Estimated by a model fitted to DFT

[ML-r2SCAN+rVV10] Li2ZrF6(10-10) on a Sr4As2O(001) substrate: work of separation = 0.7 J/m²